Surrogate-model predictions

Calculations on Fm-3m LaSe(100) on Pnnm CaCl2(010) with surrogate r2SCAN+rVV10 (remark: this method failed a lab check: work of separation) yield an interface separation energy of 0.4 J/m2. Calculations on P4/mbm Hf3Si2(100) on Cmcm CaSO4(010) with surrogate r2SCAN+rVV10 (remark: this method failed a lab check: work of separation) yield an interface separation energy of 1.1 J/m2. Calculations on an orthorhombic iron carbide (110)/C15 NdPt2(111) stack with surrogate r2SCAN+rVV10 yield an interface separation energy of 3.5 J/m2. Calculations on a hexagonal ruthenium(10-11)/rhombohedral RbNdS2(10-11) stack with surrogate r2SCAN+rVV10 (remark: this method failed a lab check: work of separation) yield an interface separation energy of 1.3 J/m2. Calculations on a bcc tungsten(110)/tetragonal Hf2Ge(101) stack with surrogate r2SCAN+rVV10 yield an interface separation energy of 4.1 J/m2. Calculations on a fcc rhodium(100)/cubic V3Ge(100) stack with surrogate r2SCAN+rVV10 yield an interface separation energy of 5.6 J/m2. Calculations on a tetragonal tin dioxide (101)/monoclinic lead sesquioxide (10-2) stack with surrogate r2SCAN+rVV10 yield an interface separation energy of 1.1 J/m2. Calculations on a hexagonal magnesium(10-11)/tetragonal lutetium orthovanadate (110) stack with surrogate r2SCAN+rVV10 (remark: this method failed a lab check: work of separation) yield an interface separation energy of 1 J/m2. Calculations on a cubic ZrRh3(100)/hexagonal Pt2Si3(10-10) stack with surrogate r2SCAN+rVV10 yield an interface separation energy of 4.3 J/m2. Calculations on an orthorhombic iron carbide (010)/NaTl-type LiGa(111) stack with surrogate r2SCAN+rVV10 yield an interface separation energy of 2.2 J/m2. Calculations on R-3c IrF3(0001) on R-3c CaCO3(0001) with surrogate r2SCAN+rVV10 yield an interface separation energy of 0.9 J/m2. Calculations on a B2 TbMg(111)/cubic LuRh2(111) stack with surrogate r2SCAN+rVV10 yield an interface separation energy of 3.9 J/m2. With surrogate r2SCAN+rVV10, we obtain for Pm-3m LaZn(110) on Fm-3m Mg2Si(110) (remark: this method failed a lab check: work of separation) an interface separation energy of 1.7 J/m2. With surrogate r2SCAN+rVV10, we obtain for an orthorhombic silver thioarsenate (110)/orthorhombic zinc silicon nitride (100) stack an interface separation energy of 1.1 J/m2. With surrogate r2SCAN+rVV10, we obtain for Pm-3m YB6(110) on P63mc InN(11-20) (remark: this method failed a lab check: work of separation) an interface separation energy of 2.6 J/m2. With surrogate r2SCAN+rVV10, we obtain for a tetragonal BaNb7O9(001)/rocksaline MgMoN2(10-12) stack (remark: this method failed a lab check: work of separation) an interface separation energy of 1.5 J/m2. With surrogate r2SCAN+rVV10, we obtain for a hexagonal Pt2Si3(10-10)/orthorhombic AgCu2PS4(010) stack (remark: this method failed a lab check: work of separation) an interface separation energy of 0.8 J/m2. Calculations on C2/m Ni3Sn4(001) on P-4m2 InGaSb2(100) [zincblende (110)] with surrogate r2SCAN+rVV10 (remark: this method failed a lab check: work of separation) yield an interface separation energy of 1.1 J/m2. With surrogate r2SCAN+rVV10, we obtain for a tetragonal Y2BiO2(101)/orthorhombic Pt3Ge2(100) stack an interface separation energy of 1.8 J/m2. With surrogate r2SCAN+rVV10, we obtain for a cubic YZn(110)/cubic gallium nitride (110) stack (remark: this method failed a lab check: work of separation) an interface separation energy of 2.4 J/m2. Calculations on a cubic praseodymium hexaboride (111)/orthorhombic trinickel boride (010) stack with surrogate r2SCAN+rVV10 yield an interface separation energy of 3.6 J/m2. With surrogate r2SCAN+rVV10, we obtain for a CsCl-type NdZn(100)/orthorhombic diniobium carbide (100) stack an interface separation energy of 3.3 J/m2. Calculations on an orthorhombic Ir2Si(001)/rhombohedral indium fluoride (10-14) stack with surrogate r2SCAN+rVV10 (remark: this method failed a lab check: work of separation) yield an interface separation energy of 1.5 J/m2. Calculations on a cubic MgAu(110)/α-Mg3Sb2(10-11) stack with surrogate r2SCAN+rVV10 (remark: this method failed a lab check: work of separation) yield an interface separation energy of 0.9 J/m2.